1. gadolinium tantalate (11$\bar{1}$) covered by niobium(110): ML-r2SCAN+rVV10 (remark: this method failed a lab check) work of separation 1.82 J/m²
2. KRbGa2Cl8 (R-3): ML-r2SCAN+rVV10 hole mass 10.9 m_e
3. Tl$_2$O$_5$Se (No. 39), vacancy on the Tl sublattice: ML-HSE (remark: further charges may be stable) transition level above valence band (+1/0) 0.80 eV
4. ScGaAl2O6 (R3), (21-34) surface: ML-r²SCAN ionization energy 6.32 eV
5. RhCaSrP (No. 38): ML-r²SCAN plasma frequency 1.08 eV
6. interface between largely disordered Zn$_3$Nb and hafnium oxide: ML-r²SCAN (remark: a learned potential made the glass; this method failed a lab check) effective work function 3.85 eV
7. magnesium selenide (No. 218): ML-r2SCANh formation energy -1.45 eV per atom
8. (2 0 1) Fe$_2$F$_5$ surface (No. 2): ML-r2SCAN+U surface energy 0.48 J/m²
9. (1 1 3) Ga$_6$ZnAu$_2$Ti$_3$ surface (No. 123): ML-RPBE adsorption energy of CO by RPBE -1.23 eV
10. Y$_2$BaSi$_2$Se$_8$ (No. 9): ML-r²SCAN electron effective mass 2.37 electron masses
11. HgAg$_2$SiSe$_4$ (No. 31), temperature: 300: ML-r²SCAN mean lattice thermal conductivity with one isotope of each element at 300 K by the Boltzmann equation in r2SCAN 0.322 W/(m K)
12. CrGa2CuNi3Ir3 (R-3m): ML-r²SCAN shear modulus 87 GPa
13. InEuLiS$_3$ (No. 14): ML-r²SCAN shear modulus 25.2 GPa
14. Mg$_2$GeS$_4$ (No. 62), Sb substituting for Ge: ML-HSE (remark: further charges may be stable) transition level above valence band (+1/0) 2.13 eV
15. HfMo$_2$(111)/ruthenium monosilicide (100) Schottky contact: ML-r2SCAN+rVV10 with HSE06 band edges (remark: this method failed a lab check) electron barrier 0.42 eV
16. orthorhombic copper zinc silicon selenide, Al substituting for Zn: ML-HSE (remark: further charges may be stable) transition level above valence band (+1/0) 1.68 eV
17. (0 1 0) SnHgAg$_2$S$_4$ surface (No. 7): ML-r2SCAN+rVV10 ionization energy 5.93 eV
18. V3Ge on AlSb(001): ML-r2SCAN with HSE06 band edges (remark: this method failed a lab check) electron barrier 1.07 eV
19. amorphous SiO$_2$/HfO$_2$ gate stack with 50% C–50% V oxide dipole layer: ML-r²SCAN (remark: a learned potential made the glass; this method failed a lab check; the HfO2 is largely crystalline) threshold shift -0.357 V
20. K(110) on Mo-ended MoC(0001) (tungsten carbide structure): ML-r2SCAN+rVV10 (remark: this method failed a lab check) work of separation 1.02 J/m²
21. ZnAl2Se2S2 (C2), (100) surface: ML-r2SCAN+rVV10 surface energy 0.76 J/m²
22. Al$_2$CrC$_3$ (No. 36): ML-r²SCAN (remark: without LO-TO splitting) highest zone-center phonon 922 cm⁻¹
23. a-Al$_2$O$_3$–SiO$_2$–ZnO (46 mol% Al$_2$O$_3$, 30.7 mol% SiO$_2$, 23.4 mol% ZnO): ML-r²SCAN (remark: a learned potential made the glass) static dielectric constant 8.0
24. ScIr3B4 (P63/m), B and Ir on each other's sites, charge: 0: ML-r²SCAN energy to exchange two nearby atoms 3.00 eV
25. Sr3SbN (P63/mmc): ML-r²SCAN hole mass 0.321 m_e
26. AuScW2O8 (P2/c), (110) surface: ML-r²SCAN surface energy 0.46 J/m²
27. Cu$_3$Co$_{15}$Fe$_2$V$_{10}$ (No. 20): ML-GGA-PBEsol phonon-limited resistivity at 300 K 67 μΩ cm
28. Y4IrSb5 (I4/m): ML-r2SCAN+rVV10 plasma frequency 2.40 eV
29. ML zirconium trisulfide in contact with tantalum nitride (110): ML-r2SCAN+rVV10 with HSE06 band edges (remark: this method failed a lab check) electron barrier -0.07 eV
30. a-C$_{54}$H$_{15}$N$_5$Si$_{26}$ (2.309 g/cm3): ML-r2SCAN+rVV10 (remark: a learned potential made the glass) Young's modulus 177 GPa
31. Al$_2$Ca$_3$As$_4$ (No. 15), Al-on-Ca antisite: ML-HSE (remark: further charges may be stable) transition level above valence band (0/-1) 1.19 eV
32. ZnPtRhTi (No. 119): ML-r²SCAN plasma frequency 4.81 eV